Estimated by a model fitted to DFT

Vacancy-mediated Nb diffusion in Ge (Fd-3m) (diamond-cubic, on Ge's site, paired with a vacancy of Ge, charge +2) was studied in ML-estimated r2SCAN, where its migration barrier equals 1.5 eV.
Mobile interstitial Fe [+1] in YF3 (orthorhombic) was studied in ML-HSE06, where its activation energy for migration equals 1.07 eV.
Within ML-estimated r2SCAN, Bi migration by the vacancy mechanism in SiC (F-43m) (3C, on C's site, paired with a vacancy of C, charge 0) is found to have a kinetic barrier to long-range diffusion of 5.58 eV.
C_i in charge state +2 in AlAs (F-43m) (zinc-blende) was studied in ML-estimated r2SCAN, where its migration barrier equals 0.85 eV.